Surrogate-model predictions

Within estimated HSE06, fluorine replacing an oxygen atom next to tellurium in place of one oxygen atom in β-Ga2O3 (remark: shallow levels aren't counted) is found to have an energy of the +5/+3 transition above the valence band top of 0.6 eV.
The complex formed by vanadium at an interstitial site and Cl at an interstitial site in Si was studied in surrogate DFT-HSE06 (remark: shallow levels aren't counted), where its donor level (0/1+) above E_v equals 0.73 eV.
Tin substituting for lanthanum paired with interstitial oxygen in hexagonal La2O3 was studied in ML-estimated HSE06 (remark: shallow levels aren't counted), where its transition level above valence band (+1/-1) equals 1.87 eV.
Within ML-predicted HSE06, interstitial Be next to O substituting for N in wurtzite GaN (P63mc) (remark: shallow levels aren't counted) is found to have a E(+3/+1) − E_VBM of 2.56 eV.
Within estimated HSE06, P at a site normally held by Ge in the first coordination shell of Cr at an interstitial site in zinc-blende SiGe (F-43m) (an ordered alloy) (remark: shallow levels aren't counted) is found to have a +1/0 level, VBM-referenced of 0.95 eV.
A complex of a single Na atom replacing Si and substitutional B on the Si site at nearest-neighbour separation in α-quartz SiO2 (P3221) was studied in ML-HSE06 (remark: shallow levels aren't counted), where its -2/-3 thermodynamic level (from VBM) equals 4.36 eV.
F on Te's site next to Si on Cd's site in zinc-blende CdTe was studied in estimated HSE06 (remark: shallow levels aren't counted), where its +3/+1 ionization level above the VBM equals 0.71 eV.
Within ML-HSE06, a complex of an Ag atom occupying a C site and substitutional Ti on the C sublattice in diamond (remark: shallow levels aren't counted) is found to have a ε(-1/-2) − E_V of 4.43 eV.
As occupying one N site and P at a site normally held by Al side by side in wurtzite AlN (P63mc) was studied in surrogate HSE06 (remark: shallow levels aren't counted), where its transition level above valence band (+4/+2) equals 0 eV.
C on the W sublattice adjacent to substitutional P on the Se site in 2H-WSe2 (P63/mmc) was studied in surrogate HSE06 (remark: shallow levels aren't counted), where its ε(0/-1) referenced to the valence band edge equals 0.31 eV.
Within ML-estimated HSE06, the nearest-neighbour pair of Li on the Sr sublattice and F substituting for O in antiferrodistortive SrTiO3 (remark: shallow levels aren't counted) is found to have a transition level above valence band (+1/0) of 0.32 eV.
Within ML-HSE06, the K_i defect adjacent to the P vacancy in zinc-blende GaP (F-43m) (remark: shallow levels aren't counted) is found to have a position of the 0/-1 level above the VBM of 1.63 eV.
Within ML-estimated HSE06, the P_O-C_i pair in bixbyite Y2O3 (remark: shallow levels aren't counted) is found to have a +8/+7 thermodynamic level (from VBM) of 0.83 eV.
Mg on Hf's site next to interstitial vanadium (V, which isn't a vacancy) in monoclinic HfO2 (P21/c) was studied in ML-predicted HSE (remark: shallow levels aren't counted), where its (−/2−) double acceptor level above the valence band equals 4.69 eV.
Within ML-predicted HSE06, F occupying one N site as a nearest neighbour of substitutional K on the B site in bulk hexagonal BN (remark: shallow levels aren't counted) is found to have a -1/-2 ionization level above the VBM of 4.85 eV.
Within surrogate HSE06, As on Al's site next to Ti on Al's site in α-Al2O3 (R-3c) (remark: shallow levels aren't counted) is found to have an energy of the -2/-3 transition above the valence band top of 7.02 eV.
Be on Ge's site next to a vacancy of Ge in hexagonal GeO2 was studied in estimated HSE06 (remark: shallow levels aren't counted), where its -2/-4 level relative to the VBM equals 4.75 eV.
Within surrogate HSE06, a nearest-neighbor pair of a Mg_Si substitution and a Be_Si substitution in orthorhombic Si2N2O (remark: shallow levels aren't counted) is found to have a ε(+1/0) − E_V of 0.45 eV.
The first-neighbour pair formed by interstitial Co and a single O vacancy in bixbyite Sc2O3 was studied in ML-estimated HSE06 (remark: shallow levels aren't counted), where its +4/+3 level, VBM-referenced equals 1.97 eV.
Within ML-HSE06, a H interstitial beside Mg substituting for Zr in HfZrO4 (Pc) (an ordered alloy) (remark: shallow levels aren't counted) is found to have a (+1/-1) level measured from the valence band maximum of 0.97 eV.
Within ML-HSE06, the Nb_Zn-Se_i complex in zinc-blende ZnSe (remark: shallow levels aren't counted) is found to have a transition level above valence band (0/-1) of 2.25 eV.
Within ML-HSE06, the first-neighbour pair formed by the Zr-on-Si substitution and Ga on the O sublattice in HfSiO4 (I41/amd) (remark: shallow levels aren't counted) is found to have a -1/-2 thermodynamic level (from VBM) of 5.23 eV.
A complex of As at an O site and Hf substituting for In in bixbyite In2O3 was studied in estimated HSE06 (remark: shallow levels aren't counted), where its +6/+4 level, VBM-referenced equals 0.96 eV.
Within ML-HSE06, a vacant Ge site next to substitutional Zn on the Ge site in germanium (remark: shallow levels aren't counted) is found to have a position of the 0/-1 level above the VBM of 0.06 eV.
Within surrogate HSE06, a complex of Be occupying one Si site and the Ge-on-Si substitution at nearest-neighbour separation in β-Si3N4 (remark: shallow levels aren't counted) is found to have an energy of the -1/-2 transition above the valence band top of 1.51 eV.
Within surrogate HSE06, a single Si atom replacing Zn with C substituting for Zn as its nearest neighbour in wurtzite ZnO (P63mc) (remark: shallow levels aren't counted) is found to have a +4/+2 thermodynamic level (from VBM) of 1.44 eV.
Within ML-estimated HSE06, an In_W substitution next to lithium at a tungsten site in 2H-WS2 (P63/mmc) (remark: shallow levels aren't counted) is found to have a transition level above valence band (-2/-3) of 1.07 eV.
Within surrogate HSE06, magnesium replacing a tin atom next to a titanium atom occupying a tin site in rutile SnO2 (remark: shallow levels aren't counted) is found to have a location of ε(0/-1) above the valence band edge of 1.06 eV.
A complex of Cd in place of one Sn atom and P at an O site in tetragonal SnO was studied in ML-estimated HSE06 (remark: shallow levels aren't counted), where its thermodynamic +1/0 level above the valence band equals 0.17 eV.
Within ML-HSE06, C on S's site next to a vacancy of S in zinc-blende ZnS (remark: shallow levels aren't counted) is found to have an energy of the +2/+1 transition above the valence band top of 0.39 eV.
A single Na interstitial paired with a single C interstitial at nearest-neighbour distance in 4H-SiC was studied in ML-estimated HSE06 (remark: shallow levels aren't counted), where its 0/-1 charge-state transition energy above the VBM equals 2.11 eV.
The Al-on-Mg substitution and one As atom in place of a host Mg atom on neighbouring sites in periclase (MgO) was studied in estimated HSE06 (remark: shallow levels aren't counted), where its ε(+4/+3) referenced to the valence band edge equals 1.74 eV.